Approximate values from a learned model.

formula & space group & case & functional & remark & trap level E_t − E_v (+1/0) [eV] \\
\hline
C21H36O8 & P1, no. 1 & interstitial O & ML-r2SCAN with HSE06 band edges & further charges may be stable & 0.7 \\
ZnBe3Te4 & P-43m, no. 215 & substitutional Ti on the Zn site & ML-r2SCAN with HSE06 band edges & further charges may be stable & 0.8 \\
HgZnSe2 & Pna21 & Cu on Zn's site & ML-DFT-HSE06 & further charges may be stable & 0.0 \\
Ag2WS4 & I-42m & Ba on Ag's site & ML-DD-RSH-CAM & further charges may be stable & 1.9 \\
ZrSiO4 (zirconium silicate) & I41/amd, no. 141 & substitutional Cl on the O site & ML-DFT-HSE06 & further charges may be stable & 5.3 \\
MgAl10O16 & R3m, no. 160 & substitutional Si on the Al site & ML-DFT-HSE06 & further charges may be stable & 6.5 \\
C14H14N4O7 & P21 & F on O's site & ML-r2SCAN with HSE06 band edges & further charges may be stable & 1.1 \\
GeIrSe & P21, no. 4 & substitutional F on the Se site & ML-DFT-HSE06 & further charges may be stable & 0.5 \\
Sr2BGaSe5 & Ima2, no. 46 & Ga vacancy & ML-r2SCAN with HSE06 band edges & further charges may be stable & 0.6 \\
Ca2Si & Pnma & Sb on Si's site & ML-r2SCAN with HSE06 band edges & further charges may be stable & 0.7 \\
Mg2TaN3 & C2/m, no. 12 & substitutional Tm on the Mg site & ML-DFT-HSE06 & further charges may be stable; 4f levels left out & 2.1 \\
Rb2K2P3 & P-1 & Rb vacancy & ML-DFT-HSE06 & further charges may be stable & 0.1 \\
C16H12K2O6 & P21/c, no. 14 & substitutional N on the O site & ML-r2SCAN+rVV10 with HSE06 band edges & further charges may be stable & 0.4 \\
IrSbTe & P213, no. 198 & H in an interstitial position & ML-DFT-HSE06 & further charges may be stable & 1.2 \\
CdAlPTe & R3m & Te on P's site & ML-r2SCAN+rVV10 with HSE06 band edges & further charges may be stable & 1.4 \\
AgInW2O8 (silver indium tungstate) & P2/c, no. 13 & substitutional F on the O site & ML-r2SCAN with HSE06 band edges & further charges may be stable & 2.7 \\
Rb2Ag4S3 & C2/m, no. 12 & substitutional Tl on the Rb site & ML-DFT-HSE06 & further charges may be stable & 0.3 \\
BaSi2O2N2 & Pbcn, no. 60 & Si vacancy & ML-r2SCAN with HSE06 band edges & further charges may be stable & 1.9 \\
RbYSiO4 & P21/m & N on O's site & ML-DFT-HSE06 & further charges may be stable & 1.2 \\
AgHg2AlS4 & I-42m & Nd on Hg's site & ML-r2SCAN with HSE06 band edges & further charges may be stable; 4f levels left out & 1.5 \\
ZnMnCr4Se8 & F-43m, no. 216 & Se vacancy & ML-DD-RSH-CAM & further charges may be stable & 0.9 \\
La11O15N & P1, no. 1 & N vacancy & ML-r2SCAN with HSE06 band edges & further charges may be stable & 3.3 \\
Cd4BeS5 & I-4, no. 82 & substitutional F on the S site & ML-r2SCAN with HSE06 band edges & further charges may be stable & 2.3 \\
LiAsF6 (lithium hexafluoroarsenate) & R-3, no. 148 & substitutional S on the F site & ML-DFT-HSE06 & further charges may be stable & 3.9 \\